# A fitted model's guesses for real and hypothetical materials

ML-DFT-r2SCAN run on triclinic Fe3CuO6 in P-1 finished: valence-band hole effective mass = 2.21 m_e
ML-r²SCAN+U run on VW2O5 in Pna21 finished: valence-band hole effective mass = 4.6 m_e
ML-DFT-r2SCAN run on La2Al2ZnTe5Se2 in C2/m finished: valence-band hole effective mass = 0.69 m_e
ML-DFT-r2SCAN run on orthorhombic Rb3BiV2O8 in P2_12_12_1 finished: valence-band hole effective mass = 9.3 m_e